Approximate values from a learned model for known or invented materials

[ML-r2SCAN] Ho3NTe3 [C2/c]: mean electron effective mass = 0.72 m_e